Estimated by a model fitted to DFT

{"compound": "NaErS₂(101̄4) (R3̄m)/CoAsS(100) (Pca2₁)", "method": "surrogate r2SCAN+rVV10", "work of separation W_sep [J m⁻²]": 0.7}
{"compound": "Pm-3m HoTl(100) on Fd-3m Ca2Ta2O7(100)", "method": "surrogate r2SCAN+rVV10", "remark": "this method failed a lab check: work of separation", "work of separation W_sep [J m⁻²]": 2.6}
{"compound": "PtS(101) (P4₂/mmc)/BAs(110) (F4̄3m)", "method": "surrogate r2SCAN+rVV10", "work of separation W_sep [J m⁻²]": 1.6}
{"compound": "TiAl(110) (P4/mmm)/Ni₃Ge(100) (Pm3̄m)", "method": "surrogate r2SCAN+rVV10", "work of separation W_sep [J m⁻²]": 5.1}
{"compound": "MgI₂(0001) (P3̄m1)/Sb₂Te₃(0001) (R3̄m)", "method": "surrogate r2SCAN+rVV10", "work of separation W_sep [J m⁻²]": 0.2}
{"compound": "Pb(100) (Fm3̄m)/Co₂MnSi(111) (Fm3̄m)", "method": "surrogate r2SCAN+rVV10", "work of separation W_sep [J m⁻²]": 2.5}
{"compound": "Ho(101̄1) (P6₃/mmc)/Cu₃Sn(021) (Pmmn)", "method": "surrogate r2SCAN+rVV10", "work of separation W_sep [J m⁻²]": 2.7}
{"compound": "MoO₂(101) (P4₂/mnm)/SrPd₂(111) (Fd3̄m)", "method": "surrogate r2SCAN+rVV10", "work of separation W_sep [J m⁻²]": 2.5}
{"compound": "La(001) in contact with rutile-structured GeO₂(101)", "method": "surrogate r2SCAN+rVV10", "remark": "this method failed a lab check: a work of adhesion's change between two substrates", "work of separation W_sep [J m⁻²]": 3.8}
{"compound": "AuSn₄(001) (Ccce)/ZrH₂(101) (I4/mmm)", "method": "surrogate r2SCAN+rVV10", "work of separation W_sep [J m⁻²]": 1.4}
{"compound": "Ta(110) in contact with Al₂SiO₅(001)", "method": "surrogate r2SCAN+rVV10", "remark": "this method failed a lab check: a work of adhesion's change between two substrates", "work of separation W_sep [J m⁻²]": 1.6}
{"compound": "ScAl₃(110) (Pm3̄m)/V₃B₂(201) (P4/mbm)", "method": "surrogate r2SCAN+rVV10", "work of separation W_sep [J m⁻²]": 3.6}
{"compound": "W(100) (Im3̄m)/RbI(100) (Fm3̄m)", "method": "surrogate r2SCAN+rVV10", "remark": "this method failed a lab check: work of separation", "work of separation W_sep [J m⁻²]": 0.7}
{"compound": "YGe₃(021) (Cmcm)/ZrS(001) (P4/nmm)", "method": "surrogate r2SCAN+rVV10", "work of separation W_sep [J m⁻²]": 0.8}
{"compound": "Pd(111) in contact with InTaO₄(1̄11)", "method": "surrogate r2SCAN+rVV10", "remark": "this method failed a lab check: a work of adhesion's change between two substrates", "work of separation W_sep [J m⁻²]": 1.3}
{"compound": "Pd(001) in contact with NbB(111)", "method": "surrogate r2SCAN+rVV10", "remark": "this method has passed no lab check, and failed one on pairs that react", "work of separation W_sep [J m⁻²]": 4.8}